According to ML-r2SCAN meta-GGA, Ge₁₅S₆₈Sb₁₇ glass (remark: a learned potential made the glass) has an εs of 10.
According to ML-r2SCAN meta-GGA, (Ba,Ga)Ox-inserted amorphous SiO₂/HfO₂ (inserted cations: 50% Ba, 50% Ga) (remark: a learned potential made the glass; this method failed a lab check; the HfO2 is largely crystalline) has a shift in threshold voltage of -0.75 V.
According to ML-r2SCAN meta-GGA, Pd₈IrNi₂Y₆ (space group I4/mmm) has a bulk modulus K of 118 GPa.
At the ML-r2SCAN+rVV10 with HSE06 band edges level, orthorhombic Ba₂ZnSb₂(010) on top of cubic PbTe(100) shows a ΔEv (film relative to the substrate) of 0.6 eV.
At the ML-r2SCAN+rVV10 with HSE06 band edges level, Te_Sb in Ga₅Si₄Sb₃As₂ (space group C2) (growth conditions most conducive to defect formation) (remark: further charges may be stable) shows a ΔHf (EF = E_VBM + Eg/2) of 0.7 eV.
According to ML-r2SCAN with HSE06's shift, amorphous Si69Al19P6Mg6 oxide (remark: a learned potential made the glass; this method failed a lab check) has an estimated Tauc optical gap of 6.9 eV.
At the ML-r2SCAN+rVV10 level, C₈H₈B₂O₆ (space group P2₁/c) shows an effective mass of a hole (m*h) of 4 m0.
At the ML-r2SCAN+rVV10 on a learned potential's paths level, La migration by the interstitial mechanism in LaPS (space group Pnma) (charge: 2, path: the easiest) shows a migration energy barrier of 1.2 eV.
According to ML-r2SCAN+rVV10, amorphous Co71N23La6 at 2.803 g/cm³ (remark: a learned potential made the glass) has an energy of formation ΔEf of 0.2 eV atom⁻¹.
According to ML-r2SCAN meta-GGA, Va_Mg (q = 0) in MgPb₃S₄ (space group I4̄3m) (magnesium chemical potential at its upper limit) has a defect formation energy of 4.1 eV.
According to ML-r2SCAN+rVV10, the (131) surface of Mo₂MnC₂ (space group Cmcm) has a γ_surf of 2.6 J/m2.
According to ML-r2SCAN+rVV10, rhombohedral Ga₃PO₇(112̄0) deposited on cubic K₂SiF₆(110) (remark: this method failed a lab check) has a work of separation of 0.7 J/m2.
According to ML-r2SCAN+rVV10, Fm-3m LaN(100) on R-3m RbYS2(10-14) (remark: this method failed a lab check) has a work of separation of 0.8 J/m2.
According to ML-r2SCAN meta-GGA, the IrSb/ZrO₂ interface, with 7 interfacial O atoms per nm² (remark: a learned potential made the glass; this method failed a lab check) has a metal gate effective work function of 5.3 eV.
At the ML-HSE06 with spin–orbit coupling level, Hg0.4375Cd0.5625S0.6875Se0.3125/Al0.125Ga0.875As0.0625Sb0.9375 on Al0.875Ga0.125Sb(001) (remark: this method failed a lab check) shows a ΔEc (second layer relative to the first layer) of 0.9 eV.
According to ML-r2SCAN meta-GGA, V/Ni site exchange in Ni₃V (space group Pm3̄m) (charge: 0) has a ΔE for site exchange of a nearby atom pair of 0.9 eV.
According to ML-r2SCAN+rVV10, bilayer HfBrSe (remark: this method failed a lab check) has a work of separation of 0.27 J/m2.
At the ML-HSE06 with spin–orbit coupling level, the AlP/GaSb₀.₆₂₅As₀.₃₇₅ heterojunction on InP(110) (remark: this method failed a lab check) shows a ΔEc (second layer relative to the first layer) of 0.3 eV.
At the ML-r2SCAN+rVV10 level, LiAuCl4 (space group C2/c) shows a bulk modulus K of 18 GPa.
At the ML-DFT (PBEsol) level, Al₅Cu₆La (space group Fddd) shows a shear modulus μ of 64 GPa.
According to ML-r2SCAN+rVV10, a RuAl(110) coating on TiSi-terminated Mn5Si3-structured Ti₅Si₃(0001) (remark: this method failed a lab check) has a work of separation of 4.0 J/m2.
According to ML-r2SCAN meta-GGA, a dilute Sn solute in Ag (space group Fm-3m) has an impurity solution energy relative to its pure element of 0.0 eV.
According to ML-r2SCAN meta-GGA, Pd₂Ga in contact with InAs(001) has an interfacial energy γ of 0.8 J/m2.
According to ML-r2SCAN+U and HSE06, PaCuY₂O₆ (space group P1̄) has an εs of 14.